Surrogate-model predictions

sapphire (Al2O3), Be-on-Al substitution with C on the Al sublattice as its nearest neighbour
functional: estimated HSE06
reaction energy gain for Be_Al(-1) + C_Al(-3) → Be_Al–C_Al(-4): -0.68 eV

wurtzite GaN, interstitial F atom in the first coordination shell of substitutional C on the N site
functional: ML-HSE06
remark: shallow levels aren't counted
(+4/+2) level measured from the valence band maximum: 0.36 eV

monoclinic HfO2, Sc_Hf-Ta_Hf complex
functional: ML-estimated HSE06
charge-neutral pair binding energy: 4.29 eV

3C-SiC (space group F-43m), nearest-neighbour pair of the Mn interstitial and a vacancy on the C sublattice
functional: ML-estimated HSE06
complex binding energy for total charge +3: 0.9 eV